# Estimates from a network trained on simulations for possibly hypothetical materials (not first-principles results)

Sb4 Te3 in #166 by ML-r2SCAN+rVV10 → predicted band-gap energy 0.00 eV
ML arsenene on a silver (111) electrode by ML-r2SCAN+rVV10 → ideal work of separation (unrelaxed) 0.83 J m⁻²